Neural-network predictions for materials that may not exist.

Calculations on Cu7GaAl6O14 in C2/m with ML-DFT (r2SCAN) yield a mean electron mass of 0.8 m_e.
Calculations on C₆H₈Ag₅N₃O₁₁W₂ in No. 12 with ML-r2SCAN+rVV10 yield a mean electron mass of 4 m_e.
Calculations on SrYAgGe2 in Pm with ML-DFT (r2SCAN) yield an energy of formation of -0.7 eV/atom.
Calculations on bilayer V2CoSe6 with ML-r2SCAN+rVV10 (remark: this method failed a lab check) yield a work of separation of 0.38 J/m².
With ML-DFT (r2SCAN), we obtain for Hf₁₂AlSn₃ in No. 47 a plasma frequency of 3.1 eV.
Calculations on LaMgRh2 in P6mm with ML-DFT (r2SCAN) yield a plasma frequency of 3.5 eV.
With ML-DFT (r2SCAN), we obtain for amorphous Sn₀.₄₄In₀.₃₁W₀.₂₅O₂.₀₉₅ (remark: a learned potential made the glass) a static dielectric constant of 15.
With ML-DFT (r2SCAN), we obtain for Sr₂₃CaSn₄O₃₂(131) in No. 65 (from the bulk band edges) an ionization energy of 4.1 eV.
With ML-DFT (r2SCAN), we obtain for Zr₂Ta₆Rh(261̄) in No. 12 a work function of 4.3 eV.
Calculations on PdBi₂/1L SnSe with ML-r2SCAN+rVV10 yield a unrelaxed work of separation of 0.5 J/m².
With ML-DFT (r2SCAN), we obtain for La3Ta4Co6P5Rh3 in Cm a plasma frequency of 1.7 eV.
Calculations on AlSb(110) with a TiRh₃ overlayer with ML-DFT (r2SCAN) yield an interface energy of 0.0 J/m².
With ML-DFT (r2SCAN), we obtain for Hf4In2CP in P-3m1 a plasma frequency of 3.5 eV.
Calculations on MgPd₆Tl in No. 225 with ML-DFT (r2SCAN) yield a plasma frequency of 4.7 eV.
Calculations on CsMnCl₃ in No. 72 with ML-r2SCAN+rVV10 (remark: without LO-TO splitting) yield a top optical phonon of 287 cm-1.
Calculations on amorphous As₆₇Ge₆In₂₇ with ML-r2SCAN+rVV10 (remark: a learned potential made the glass) yield a density of 5.7 g/cm³.